| formula | space group | method | imaginary part of the interband dielectric function at 1.5 eV |
|---|---|---|---|
| S5Ta | Cmcm, orthorhombic | ML-r2SCAN+rVV10 | 6.11 |
| AlAsCu | F-43m, cubic | ML-DFT-r2SCAN | 8.6 |
| Au4GaZn2 | Cmcm, orthorhombic | ML-DFT-r2SCAN | 24.8 |
| La4Ni5Sn6 | R3m, rhombohedral | ML-DFT-r2SCAN | 17.6 |
| Ba2SiZr | P21/m, monoclinic | ML-DFT-r2SCAN | 13.6 |
| Ni4Sn2Y3 | C2/m, monoclinic | ML-DFT-r2SCAN | 20.7 |
| Co2MnSi3 | Cmmm, orthorhombic | ML-DFT-r2SCAN | 15.4 |
| Ir9Pd2Ti | P4/mmm, tetragonal | ML-DFT-r2SCAN | 48.9 |
| BaMg2Ru3 | P6/mmm, hexagonal | ML-DFT-r2SCAN | 25.4 |
| La4ThScMn4Cu4As6 | Pmc21 | ML-DFT-r2SCAN | 17.1 |
| Cu2GePt9 | P4/mmm, tetragonal | ML-DFT-r2SCAN | 35.0 |
| Al4FeLa2Pd3 | P-4m2, tetragonal | ML-DFT-r2SCAN | 23.4 |
| GeNi2S | Pmmn, orthorhombic | ML-DFT-r2SCAN | 24.2 |
| CMgTiZr | P-3m1, trigonal | ML-DFT-r2SCAN | 18.8 |
| Sr2MgGeSi2 | Fmmm | ML-DFT-r2SCAN | 9.0 |
| GeRu3 | Pmmn, orthorhombic | ML-DFT-r2SCAN | 49.1 |
| CS2Y3 | Immm, orthorhombic | ML-r2SCAN+rVV10 | 0.69 |
| AsHf3Rh4SnSr10Zn3 | P-1, triclinic | ML-DFT-r2SCAN | 15.7 |
| CaInSb2 | Pmn21 | ML-DFT-r2SCAN | 17.5 |
| Sc6ZnAl5 | Immm | ML-DFT-r2SCAN | 36.9 |
| AgAl5La6 | Cmmm, orthorhombic | ML-DFT-r2SCAN | 34.9 |
| Y3PtZnAuIn3 | P-6 | ML-DFT-r2SCAN | 33.4 |
| AsCr2Ni9 | P-1, triclinic | ML-DFT-r2SCAN | 40.1 |
| NiCu3Al4 | P4/mmm | ML-DFT-r2SCAN | 40.6 |